{"formula": "SrCa6La", "sg": "R-3m", "xc": "ML-r2SCAN", "universal elastic anisotropy index": 4.4}